Surrogate-model predictions

At the ML-HSE06 level, V_Hf-N_i in monoclinic HfO2 (P21/c) shows an E_bind (positive = bound) for (V_Hf-N_i) (q = +1) formed from V_Hf (q = -1) + N_i (q = +2) of 4.51 eV. At the ML-estimated HSE06 level, V_N-V_N in wurtzite GaN (P63mc) shows an E_bind (positive = bound) for Fermi energy at the conduction band edge of 1.05 eV.